Machine-learning estimates, not calculations

## silicon, F at a site normally held by Si paired with Lu on the Si sublattice at nearest-neighbour distance
ML-estimated HSE06 results
remark: shallow levels aren't counted
E(+1/0) − E_VBM: 0.64 eV